Estimates for ideal, clean interfaces

Calculations on P4/nmm AcOCl(001) on Ibam Ba₂ZnAs₂(010) with ML-predicted r2SCAN+rVV10 yield a work of separation per unit area of 0.22 J/m^2. With ML-predicted r2SCAN+rVV10, we obtain for P6₃/mmc V₂AlC(10-10) on I4/mcm CoSn₂(101) a work of separation per unit area of 1.76 J/m^2. Calculations on I-42d MgGeAs₂(100) on Fm-3m CaS(100) with ML-predicted r2SCAN+rVV10 yield a work of separation per unit area of 0.74 J/m^2. With ML-predicted r2SCAN+rVV10, we obtain for P63/mmc NiSb(10-11) on Fm-3m CaS(100) (remark: this method failed a lab check: work of separation) a work of separation per unit area of 1.02 J/m^2. Calculations on Fm-3m HfC(100) on Pnma Ca₃SiO(100) with ML-predicted r2SCAN+rVV10 (remark: this method failed a lab check: work of separation) yield a work of separation per unit area of 1.03 J/m^2. With ML-predicted r2SCAN+rVV10, we obtain for P-3m1 Sc₂C(0001) on Fm-3m YP(100) a work of separation per unit area of 1.91 J/m^2. With ML-predicted r2SCAN+rVV10, we obtain for P-6m2 WC(10-10) on Fm-3m AgBr(110) (remark: this method failed a lab check: work of separation) a work of separation per unit area of 1.02 J/m^2. Calculations on Im-3m W(100) on F-43m InP(100) with ML-predicted r2SCAN+rVV10 (remark: this method failed a lab check: work of separation) yield a work of separation per unit area of 3.64 J/m^2.